Surrogate-model predictions

## Be(0001) on VN(001) (rock salt structure)
estimated r2SCAN+rVV10 results
remark: this method has passed no lab check, and failed one on pairs that react
work of separation: 1.65 J/m²

## nickel(001) on top of FeB-type titanium monoboride (101)
estimated r2SCAN+rVV10 results
remark: this method has passed no lab check, and failed one on pairs that react
work of separation: 4.46 J/m²

## F-43m CdS(111)A on Fm-3m PbF2(111)
estimated r2SCAN+rVV10 results
work of separation: 0.71 J/m²

## orthorhombic nickel monoboride (111) deposited on tetragonal dicobalt boride (101)
estimated r2SCAN+rVV10 results
work of separation: 5.34 J/m²

## tetragonal CuAu(001) deposited on orthorhombic Cu₃Al(021)
estimated r2SCAN+rVV10 results
work of separation: 3.1 J/m²

## monoclinic niobium diarsenide (001) deposited on orthorhombic disilicon dinitride oxide (100)
estimated r2SCAN+rVV10 results
remark: this method failed a lab check: work of separation
work of separation: 2.62 J/m²

## cubic potassium chloride (100) deposited on trigonal hafnium disulfide (0001)
estimated r2SCAN+rVV10 results
work of separation: 0.23 J/m²

## orthorhombic CaAg(010) deposited on cubic lithium sulfide (111)
estimated r2SCAN+rVV10 results
remark: this method failed a lab check: work of separation
work of separation: 0.54 J/m²